Estimates, from a fitted model

Table. ML-estimated bandgap [eV].
InAs0.99Bi0.01, 0.35
orthorhombic CaIn0.15S4Sc1.85 (Pnma), 2.43
Ba3Cu2ZnNiS7, 1.25
Ba0.6Ca0.4N2, 1.42
Ti0.95V0.05Se2, 0.08
KBi(Te2O5)2, 3.33
Ba4Ga4SiSe12, 2.63
Rb2PdS10, 1.83
CoPTe, 0.34
Ca0.8Sr0.2F2, 10.94
Ag2SnHgTe4, 0.33
Ba3SmGaS6, 2.91
Tl4InTe3, 0.45
Sr3Sc4SiO7, 1.96
Ga1.2Sb0.8Se0.3, 0.77
Sr0.1Zn0.9F2, 7.77